Properties predicted by machine learning for materials that may not exist (not first-principles results).

compound & space group & case & functional & remark & result \\
\hline
AlSi$_{4}$C$_{4}$N & Cmc2$_{1}$ & Cu$_{\mathrm{i}}$ & an ML model of the study of a defect (r2SCAN, against HSE06's band edges, with one trapped carrier's self-interaction removed) & further charges may be stable & defect's formation energy in mid-gap, under the growth that favours it 4.72 eV \\
Ni(H2PO2)2 & C2/c & - & ML-r2SCAN+rVV10 & - & mean electron mass 11.3 m_e \\
Cs$_{3}$PdH$_{5}$ & P$\bar{6}$2c & - & ML-DD-r2SCANH with spin-orbit coupling & - & estimated band gap 4.66 eV \\
Au8NbO4(PO4)7 & C2 & - & ML-DFT (r2SCAN) & - & estimated band gap 1.99 eV \\